Surrogate-model predictions for known or invented materials (not simulated directly)

Fe–P glass (67 at.% Fe and 33 at.% P) | ML-DFT (r2SCAN) (remark: a learned potential made the glass) | E$_{form}$ -0.18 eV per atom